Machine-learning estimates, not calculations

We ran surrogate r2SCAN+rVV10 on orthorhombic W2C (010) covered by tetragonal Zr2Ni (110) and found that its work of separation is 5.05 J/m².
When orthorhombic MoO3 (100) covered by cubic V3Sb (100) is calculated with surrogate r2SCAN+rVV10 (remark: this method failed a lab check: work of separation), the work of separation is 2.57 J/m².
We ran surrogate r2SCAN+rVV10 on trigonal ZrSe2 (0001) covered by tetragonal NdSF (001) and found that its work of separation is 0.27 J/m².
When cubic Co2MnAl (100) covered by hexagonal Lu (10-10) is calculated with surrogate r2SCAN+rVV10, the work of separation is 3.85 J/m².
When cubic InSb (110) covered by cubic FeSi (110) is calculated with surrogate r2SCAN+rVV10, the work of separation is 2 J/m².
We ran surrogate r2SCAN+rVV10 on orthorhombic NbB (001) covered by hexagonal NiSb (10-10) and found that its work of separation is 2.31 J/m².
When cubic Lu2O3 (110) covered by cubic ScB12 (110) is calculated with surrogate r2SCAN+rVV10 (remark: this method failed a lab check: work of separation), the work of separation is 2.84 J/m².
When Im-3m W(111) on Fd-3m Si(111) is calculated with surrogate r2SCAN+rVV10 (remark: this method failed a lab check: work of separation), the work of separation is 4.5 J/m².
We ran surrogate r2SCAN+rVV10 on a W (110)/KTaO3 (110) stack (remark: this method failed a lab check: a work of adhesion's change between two substrates) and found that its work of separation is 1.65 J/m².
When Fm-3m Co(111) on C2/m Ga4GeO8(20-1) is calculated with surrogate r2SCAN+rVV10 (remark: this method failed a lab check: work of separation), the work of separation is 0.67 J/m².
We ran surrogate r2SCAN+rVV10 on hexagonal SrPd5 (0001) covered by cubic Mo (100) and found that its work of separation is 4.37 J/m².
When P63/mmc Ru(10-11) on Fm-3m Rb2O(110) is calculated with surrogate r2SCAN+rVV10 (remark: this method failed a lab check: work of separation), the work of separation is 1.57 J/m².
We ran surrogate r2SCAN+rVV10 on cubic Na2O (110) covered by cubic TiC (100) (remark: this method failed a lab check: work of separation) and found that its work of separation is 0.9 J/m².
We ran surrogate r2SCAN+rVV10 on tetragonal Sn (100) covered by cubic Ir (110) and found that its work of separation is 3.71 J/m².
When cubic PbTe (110) covered by tetragonal AlInP2 (100) [zincblende (110)] is calculated with surrogate r2SCAN+rVV10, the work of separation is 0.48 J/m².
We ran surrogate r2SCAN+rVV10 on cubic KTaO3 (110) covered by cubic Li (110) (remark: this method failed a lab check: work of separation) and found that its work of separation is 1.56 J/m².
When orthorhombic CaPtO3 (010) covered by orthorhombic FeAl6 (001) is calculated with surrogate r2SCAN+rVV10 (remark: this method failed a lab check: work of separation), the work of separation is 5.29 J/m².
When Pmmn Cu3Al(001) on P4bm Ba2TiSi2O8(100) is calculated with surrogate r2SCAN+rVV10 (remark: this method failed a lab check: work of separation), the work of separation is 1.05 J/m².
We ran surrogate r2SCAN+rVV10 on rhombohedral GaF3 (10-14) covered by cubic BaSe (100) and found that its work of separation is 0.79 J/m².
We ran surrogate r2SCAN+rVV10 on a Sc (0001)/Ta-terminated ε-TaN-type TaN (0001) stack (remark: this method has passed no lab check, and failed one on pairs that react) and found that its work of separation is 4.28 J/m².
When tetragonal Sr2TiO4 (001) covered by cubic DyNiSb (100) is calculated with surrogate r2SCAN+rVV10, the work of separation is 1.26 J/m².
When a CuAu (101)/S-terminated Ti2SC (0001) stack is calculated with surrogate r2SCAN+rVV10 (remark: this method has passed no lab check, and failed one on pairs that react), the work of separation is 1.46 J/m².
When orthorhombic Ca3GeO (121) covered by cubic ScRh3 (110) is calculated with surrogate r2SCAN+rVV10 (remark: this method failed a lab check: work of separation), the work of separation is 2.31 J/m².
When P63/mmc NbSe2(0001) on P213 PtAl(111) is calculated with surrogate r2SCAN+rVV10, the work of separation is 1.4 J/m².
We ran surrogate r2SCAN+rVV10 on P4/nmm AgLaOS(001) on F-43m AlP(110) and found that its work of separation is 1.09 J/m².
We ran surrogate r2SCAN+rVV10 on cubic Cu (111) covered by tetragonal Ta3B2 (110) and found that its work of separation is 3.89 J/m².
When cubic Li (110) covered by cubic TaN (100) is calculated with surrogate r2SCAN+rVV10, the work of separation is 1.65 J/m².
When rhombohedral LaCuO2 (01-12) covered by hexagonal AlN (10-10) is calculated with surrogate r2SCAN+rVV10, the work of separation is 1.66 J/m².
We ran surrogate r2SCAN+rVV10 on trigonal MgI2 (01-11) covered by cubic Nb3Te (110) (remark: this method failed a lab check: work of separation) and found that its work of separation is 1.33 J/m².
We ran surrogate r2SCAN+rVV10 on cubic LaH2 (111) covered by orthorhombic NiB (010) and found that its work of separation is 2.05 J/m².
When cubic BaSnO3 (100) covered by hexagonal LiPd (0001) is calculated with surrogate r2SCAN+rVV10 (remark: this method failed a lab check: work of separation), the work of separation is 2.76 J/m².
When Fm-3m LaBi(100) on Pm-3m CsBr(110) is calculated with surrogate r2SCAN+rVV10 (remark: this method failed a lab check: work of separation), the work of separation is 0.27 J/m².